Surrogate-model predictions

Compound	Theory	Remark	Result
Cmcm NiB(110) on P21/m TaSe3(001)	ML-estimated r2SCAN+rVV10	-	separation work 1.4 J m⁻²
CuAu₃(110) (Pm3̄m) on top of Ti₃B₄(001) (Immm)	ML-estimated r2SCAN+rVV10	-	separation work 3.8 J m⁻²
LuRh₂(110) (Fd3̄m) on top of YNiSb(110) (F4̄3m)	ML-estimated r2SCAN+rVV10	this method failed a lab check: work of separation	separation work 2.8 J m⁻²
P63/mmc Pt2B(0001) on Pnnm OsP2(010)	ML-estimated r2SCAN+rVV10	this method failed a lab check: work of separation	separation work 3.4 J m⁻²
Ag(100) (Fm3̄m) on top of TiSi₂(021) (Cmcm)	ML-estimated r2SCAN+rVV10	-	separation work 2 J m⁻²
Pd(100) (Fm3̄m) on top of MgSe₂(100) (Pa3̄)	ML-estimated r2SCAN+rVV10	this method failed a lab check: work of separation	separation work 2 J m⁻²
P42/mnm ZnF2(101) on Pnnm RuAs2(010)	ML-estimated r2SCAN+rVV10	-	separation work 0.4 J m⁻²
Cd(0001) bonded to TiSi₂(010) (C49 type)	ML-estimated r2SCAN+rVV10	this method has passed no lab check, and failed one on pairs that react	ideal work of separation (W_sep) 1.5 J m⁻²
TiN(100) (Fm3̄m) on top of BaHI(001) (P4/nmm)	ML-estimated r2SCAN+rVV10	this method failed a lab check: work of separation	separation work 0.3 J m⁻²
CuAlO₂(112̄0) (P6₃/mmc) on top of ZnF₂(101) (P4₂/mnm)	ML-estimated r2SCAN+rVV10	-	separation work 1.6 J m⁻²
Rh(001) bonded to wurtzite-type ZnO(112̄0)	ML-estimated r2SCAN+rVV10	this method failed a lab check: a work of adhesion's change between two substrates	ideal work of separation (W_sep) 1.8 J m⁻²
PtSn(101̄0) (P6₃/mmc) on top of AlP(100) (F4̄3m)	ML-estimated r2SCAN+rVV10	this method failed a lab check: work of separation	separation work 1.9 J m⁻²
GeTe(112̄0) (R3m) on top of NbRuSb(110) (F4̄3m)	ML-estimated r2SCAN+rVV10	-	separation work 2.1 J m⁻²
Ru₅Si₃(110) (Pbam) on top of ZrTe₃(101̄) (P2₁/m)	ML-estimated r2SCAN+rVV10	-	separation work 2.4 J m⁻²
SrSnO₃(010) (Pnma) on top of AlGaAs₂(100) (P4̄m2) [zincblende (110)]	ML-estimated r2SCAN+rVV10	-	separation work 1.9 J m⁻²
LuIr₂(100) (Fd3̄m) on top of TiIr₃(100) (Pm3̄m)	ML-estimated r2SCAN+rVV10	-	separation work 5.1 J m⁻²
R-3m Bi(0001) on F-43m InAs(111)A	ML-estimated r2SCAN+rVV10	this method failed a lab check: work of separation	separation work 0.4 J m⁻²
AuSn₄(010) (Ccce) on top of PdSb₂(100) (Pa3̄)	ML-estimated r2SCAN+rVV10	-	separation work 0.9 J m⁻²
CoB(210) (Pnma) on top of SrNbO₃(100) (Pnma)	ML-estimated r2SCAN+rVV10	-	separation work 2.7 J m⁻²
Pm-3n Mo3Ge(110) on Pnma Co2Si(100)	ML-estimated r2SCAN+rVV10	-	separation work 5.2 J m⁻²
LaGa₂(0001) (P6/mmm) on top of MgTiO₃(0001) (R3̄)	ML-estimated r2SCAN+rVV10	this method failed a lab check: work of separation	separation work 2 J m⁻²
TiAl(101) bonded to TiAl-terminated antiperovskite-type Ti₃AlC(111)	ML-estimated r2SCAN+rVV10	this method has passed no lab check, and failed one on pairs that react	ideal work of separation (W_sep) 4 J m⁻²
Nb₃S₄(112̄0) (P6₃/m) on top of AlInN₂(010) (Pmc2₁) [wurtzite (10-10)]	ML-estimated r2SCAN+rVV10	this method failed a lab check: work of separation	separation work 1.3 J m⁻²
Cr₂AlC(0001) (P6₃/mmc) on top of RbErS₂(101̄4) (R3̄m)	ML-estimated r2SCAN+rVV10	this method failed a lab check: work of separation	separation work 1.5 J m⁻²